| Compound | Method | Remark | Effective work function [eV] |
|---|---|---|---|
| Al3Ru on amorphous HfO2 | ML-r2SCAN | a learned potential made the glass; this method failed a lab check | 3.5 |
| a-HfO2 with a largely disordered SrTi metal gate | ML-r2SCAN | a learned potential made the glass; this method failed a lab check | 3.3 |
| a-HfSiO4 with a MnTa metal gate | ML-r2SCAN | a learned potential made the glass; this method failed a lab check | 4.2 |
| largely disordered NiMg on amorphous HfO2 | ML-r2SCAN | a learned potential made the glass; this method failed a lab check | 3.6 |
| a-HfO2 with a Ru3Lu metal gate, with 4.5 interfacial O atoms per nm² | ML-r2SCAN | a learned potential made the glass; this method failed a lab check | 4.2 |
| a-HfO2 with a Ta3Re metal gate | ML-r2SCAN | a learned potential made the glass; this method failed a lab check | 3.8 |
| a-Al2O3 with a Zr3Bi metal gate | ML-r2SCAN | a learned potential made the glass; this method failed a lab check | 3.7 |
| a-ZrO2 with an Os metal gate, with 4.5 interfacial O atoms per nm² | ML-r2SCAN | a learned potential made the glass; this method failed a lab check | 4.9 |
| a-ZrO2 with a crystalline HfWC2 metal gate | ML-r2SCAN | a learned potential made the glass; this method failed a lab check | 3.9 |
| MnSi3 on amorphous Al2O3 | ML-r2SCAN | a learned potential made the glass; this method failed a lab check | 4.1 |
| a-ZrO2 with a crystalline Ti3NbC4 metal gate, with 7 interfacial O atoms per nm² | ML-r2SCAN | a learned potential made the glass; this method failed a lab check | 3.7 |
| a-Al2O3 with a crystalline Mo3Al metal gate, with 4.5 interfacial O atoms per nm² | ML-r2SCAN | a learned potential made the glass; this method failed a lab check | 4.5 |
| a-ZrO2 with a Cu metal gate, with 2 interfacial O atoms per nm² | ML-r2SCAN | a learned potential made the glass; this method failed a lab check | 4.5 |
| W3Y on amorphous HfSiO4 | ML-r2SCAN | a learned potential made the glass; this method failed a lab check | 3.8 |
| a-HfO2 with a largely disordered Os3Sb metal gate | ML-r2SCAN | a learned potential made the glass; this method failed a lab check | 4.6 |
| a-HfO2 with a BaPd metal gate | ML-r2SCAN | a learned potential made the glass; this method failed a lab check | 3.3 |
| crystalline Ti on amorphous ZrO2 with 2 O/nm² between them | ML-r2SCAN | a learned potential made the glass; this method failed a lab check | 3.5 |
| crystalline Hf3TiC4 on amorphous ZrO2 | ML-r2SCAN | a learned potential made the glass; this method failed a lab check | 4.6 |
| crystalline Hf3CdN4 on amorphous Al2O3 with 4.5 O/nm² between them | ML-r2SCAN | a learned potential made the glass; this method failed a lab check | 4.4 |
| crystalline NiV on amorphous HfO2 | ML-r2SCAN | a learned potential made the glass; this method failed a lab check | 4.1 |
| a-Al2O3 with a largely disordered PtTi metal gate | ML-r2SCAN | a learned potential made the glass; this method failed a lab check | 4.0 |
| a-HfO2 with a crystalline Tc3Ta metal gate, with 2 interfacial O atoms per nm² | ML-r2SCAN | a learned potential made the glass; this method failed a lab check | 4.2 |
| a-SiO2 with a CrTa metal gate | ML-r2SCAN | a learned potential made the glass; this method failed a lab check | 4.0 |
| Nb3Ta on amorphous Al2O3 | ML-r2SCAN | a learned potential made the glass; this method failed a lab check | 3.9 |